{"compound": "ZrMo2 on c-BN(001)", "method": "ML-r2SCAN", "interfacial energy [J/m^2]": 3.20}
{"compound": "Zr in contact with CdS(000-1)", "method": "ML-r2SCAN", "interfacial energy [J/m^2]": -2.10}
{"compound": "Hf2Cu on InGaP2(001)", "method": "ML-r2SCAN", "interfacial energy [J/m^2]": -0.68}
{"compound": "Hf2Ga3 in contact with diamond(110)", "method": "ML-r2SCAN", "interfacial energy [J/m^2]": 3.53}
{"compound": "MoB in contact with AlAs(110)", "method": "ML-r2SCAN", "interfacial energy [J/m^2]": 1.94}
{"compound": "Al in contact with GaP(110)", "method": "ML-r2SCAN", "interfacial energy [J/m^2]": 0.55}
{"compound": "V3Ir in contact with Si(111)", "method": "ML-r2SCAN", "interfacial energy [J/m^2]": 0.55}
{"compound": "NbCr2 on 3C-SiC(110)", "method": "ML-r2SCAN", "interfacial energy [J/m^2]": 1.98}
{"compound": "Ni in contact with Si(110)", "method": "ML-r2SCAN", "interfacial energy [J/m^2]": -1.51}
{"compound": "TaB2 on c-BN(001)", "method": "ML-r2SCAN", "interfacial energy [J/m^2]": 4.14}
{"compound": "ScGe on GaN(000-1)", "method": "ML-r2SCAN", "interfacial energy [J/m^2]": 0.28}
{"compound": "ZrGe2 in contact with ZnSe(110)", "method": "ML-r2SCAN", "interfacial energy [J/m^2]": 0.17}
{"compound": "IrO2 in contact with AlN(000-1)", "method": "ML-r2SCAN", "interfacial energy [J/m^2]": -3.77}
{"compound": "Hf2Ga3 in contact with GaN(0001)", "method": "ML-r2SCAN", "interfacial energy [J/m^2]": 0.29}
{"compound": "La5Si3 in contact with SiGe(110)", "method": "ML-r2SCAN", "interfacial energy [J/m^2]": -0.19}
{"compound": "Zr on β-Ga2O3(-201)", "method": "ML-r2SCAN", "interfacial energy [J/m^2]": -5.59}